Surrogate-model predictions

Task: estimate the estimated r²SCAN+rVV10 result for cubic PrB6(111)/hexagonal BaAg5(0001).
Answer: W_sep 1.62 J m-2

Task: estimate the estimated r²SCAN+rVV10 result for rhombohedral PdCoO2(01-15)/hexagonal CdS(0001)B (remark: this method failed a lab check: work of separation).
Answer: W_sep 1.68 J m-2

Q: What does estimated r²SCAN+rVV10 give for I4/mcm Hf2Ge(101) on I41/amd Mo2N(001)?
A: The W_sep is 3.43 J m-2.

Task: estimate the estimated r²SCAN+rVV10 result for Im-3m Fe(100) on R-3m RbHoO2(0001) (remark: this method failed a lab check: work of separation).
Answer: W_sep 0.2 J m-2

Task: estimate the estimated r²SCAN+rVV10 result for cubic ScPd3(100)/cubic V(100).
Answer: W_sep 4.11 J m-2

Q: What does estimated r²SCAN+rVV10 give for cubic Au(110)/orthorhombic Sr3SiO(100) (remark: this method failed a lab check: work of separation)?
A: The W_sep is 2.41 J m-2.

Task: estimate the estimated r²SCAN+rVV10 result for cubic Rh(111)/cubic CsHgF3(110) (remark: this method failed a lab check: work of separation).
Answer: W_sep 1.19 J m-2

Q: What does estimated r²SCAN+rVV10 give for cubic Ni(110)/orthorhombic SrBi2Ta2O9(100) (remark: this method failed a lab check: work of separation)?
A: The W_sep is 1.82 J m-2.

Q: What does estimated r²SCAN+rVV10 give for orthorhombic GaO2H(100)/orthorhombic RuAl2(111)?
A: The W_sep is 1.33 J m-2.

Q: What does estimated r²SCAN+rVV10 give for cubic Yb(110)/hexagonal Ru(10-11)?
A: The W_sep is 2.72 J m-2.

Task: estimate the estimated r²SCAN+rVV10 result for cubic PbTe(111)/cubic Li2S(111).
Answer: W_sep 0.3 J m-2

Q: What does estimated r²SCAN+rVV10 give for cubic LaNi2(111)/cubic TaRuSb(100) (remark: this method failed a lab check: work of separation)?
A: The W_sep is 2.25 J m-2.